Approximate values from a learned model (not first-principles results)

Calculations on C-type Ho₂O₃ (1 1 1) (from the bulk band edges) with ML-DFT-HSE06 (remark: 4f levels left out) yield a valence band maximum below the vacuum level of 6.94 eV.

Calculations on orthorhombic NiHfO₃ (1 0 0) (space group Pnma, orthorhombic) (from the bulk band edges) with ML-DFT-HSE06 yield a valence band maximum below the vacuum level of 7.25 eV.

Calculations on tetragonal Au₄SiSe₄ (0 0 1) (space group I4̄2m, tetragonal) (from the bulk band edges) with ML-r²SCAN+rVV10 yield a valence band maximum below the vacuum level of 5.50 eV.

With ML-DFT-HSE06, we obtain for monoclinic Sr₄Ac₃Mg₂Sb₂IrO₁₈ (2 2 1̄) (space group Cc, monoclinic) (from the bulk band edges) a valence band maximum below the vacuum level of 5.79 eV.

With ML-DFT-r2SCAN, we obtain for rhombohedral SiB₆CP₆ (101̄4) (space group R3m, rhombohedral) (from the bulk band edges) a valence band maximum below the vacuum level of 5.45 eV.

With ML-DFT-HSE06, we obtain for orthorhombic Na₃VOS₃ (0 0 1) (space group Pnma, orthorhombic) (from the bulk band edges) a valence band maximum below the vacuum level of 5.88 eV.

Calculations on triclinic Sr₂Ca₂Ti₃MnO₁₂ (0 0 1) (space group P1̄, triclinic) (from the bulk band edges) with ML-DFT-HSE06 yield a valence band maximum below the vacuum level of 6.23 eV.

Calculations on tetragonal ordered Ge₀.₅Si₀.₅C (1 1 3) (space group P4̄m2, tetragonal) (from the bulk band edges) with ML-DFT-r2SCAN yield a valence band maximum below the vacuum level of 5.83 eV.

With ML-DFT-HSE06, we obtain for orthorhombic LaGaO₃ (1 0 1) (space group Imma, orthorhombic) (from the bulk band edges) a valence band maximum below the vacuum level of 6.35 eV.

Calculations on rhombohedral RbTbS₂ (0001) (space group R3̄m, rhombohedral) (from the bulk band edges) with ML-r²SCAN+rVV10 (remark: 4f levels left out) yield a valence band maximum below the vacuum level of 1.93 eV.

With ML-r²SCAN+U, we obtain for trigonal Fe₂YF₉ (0001) (space group P3̄m1, trigonal) (from the bulk band edges) a valence band maximum below the vacuum level of 11.01 eV.

Calculations on monoclinic In₇Cu₈P₇O₃₇ (1 1 1̄) (space group P2₁, monoclinic) (from the bulk band edges) with ML-r²SCAN+U yield a valence band maximum below the vacuum level of 6.90 eV.

With ML-DFT-r2SCAN, we obtain for trigonal Na₂SeO₃ (101̄0) (space group P3̄, trigonal) (from the bulk band edges) a valence band maximum below the vacuum level of 5.52 eV.

Calculations on orthorhombic CsFeCl₄ (0 0 1) (space group Pnma, orthorhombic) (from the bulk band edges) with ML-r²SCAN+U+rVV10 yield a valence band maximum below the vacuum level of 7.74 eV.

Calculations on monoclinic ordered BiTe₀.₅S₂.₅ (1 0 1) (space group P2₁/m, monoclinic) (from the bulk band edges) with ML-DFT-r2SCAN yield a valence band maximum below the vacuum level of 5.90 eV.

With ML-DFT-HSE06, we obtain for tetragonal ZrGa₂Se₆ (1 0 1) (space group P4₂/m, tetragonal) (from the bulk band edges) a valence band maximum below the vacuum level of 5.90 eV.

With ML-DFT-r2SCAN, we obtain for the (011) surface of Na2ZnS2 (space group Ibam) (from the bulk band edges) a valence band maximum below the vacuum level of 5.20 eV.

With ML-DFT-HSE06, we obtain for monoclinic KNaMnAs₂O₆ (1 1 1) (space group P2₁, monoclinic) (from the bulk band edges) a valence band maximum below the vacuum level of 5.69 eV.

With ML-DFT-r2SCAN, we obtain for cubic RbUO₃ (1 0 0) (space group Pm3̄m, cubic) (from the bulk band edges) a valence band maximum below the vacuum level of 3.22 eV.

Calculations on tetragonal NaMgZnAlTe₄ (1 3 0) (space group I4̄, tetragonal) (from the bulk band edges) with ML-DFT-HSE06 yield a valence band maximum below the vacuum level of 5.98 eV.

With ML-DFT-HSE06, we obtain for the (010) surface of Mg3Ta2O8 (space group Cmce) (from the bulk band edges) a valence band maximum below the vacuum level of 8.96 eV.

With ML-DFT-HSE06, we obtain for monoclinic MnHfO₄ (1 1 1̄) (space group P2₁/c, monoclinic) (from the bulk band edges) a valence band maximum below the vacuum level of 8.35 eV.

With ML-DFT-r2SCAN, we obtain for monoclinic Al₃GaAg₄S₈ (1 0 1̄) (space group C2/m, monoclinic) (from the bulk band edges) a valence band maximum below the vacuum level of 5.84 eV.

Calculations on monoclinic (H₃O)₂HfF₆ (0 1 0) (space group C2/c, monoclinic) (from the bulk band edges) with ML-r²SCAN+rVV10 yield a valence band maximum below the vacuum level of 9.44 eV.

Calculations on orthorhombic Y₂TiO₅ (2 1 0) (space group Pnma, orthorhombic) (from the bulk band edges) with ML-DFT-r2SCAN yield a valence band maximum below the vacuum level of 6.60 eV.

Calculations on rhombohedral Ba₄SiO₆ (011̄2) (space group R3̄c, rhombohedral) (from the bulk band edges) with ML-DFT-r2SCAN yield a valence band maximum below the vacuum level of 2.25 eV.

Calculations on orthorhombic La₂O₃ (1 1 0) (space group Pccn, orthorhombic) (from the bulk band edges) with ML-DFT-HSE06 yield a valence band maximum below the vacuum level of 5.09 eV.

Calculations on monoclinic BaGeO₂ (0 0 1) (space group P2₁/c, monoclinic) (from the bulk band edges) with ML-DFT-HSE06 yield a valence band maximum below the vacuum level of 3.79 eV.

With ML-DFT-HSE06, we obtain for orthorhombic HgO (1 0 3) (space group Pnma, orthorhombic) (from the bulk band edges) a valence band maximum below the vacuum level of 6.83 eV.

Calculations on triclinic P₂H₄BiN₈O₂ (1 0 1̄) (space group P1̄, triclinic) (from the bulk band edges) with ML-DFT-HSE06 yield a valence band maximum below the vacuum level of 6.71 eV.

With ML-r²SCAN+U, we obtain for orthorhombic Mg₃Zr₂O₇ (0 0 1) (space group Cmcm, orthorhombic) (from the bulk band edges) a valence band maximum below the vacuum level of 6.69 eV.

Calculations on orthorhombic Ca₂Ge (0 1 0) (space group Pnma, orthorhombic) (from the bulk band edges) with ML-DFT-HSE06 yield a valence band maximum below the vacuum level of 3.19 eV.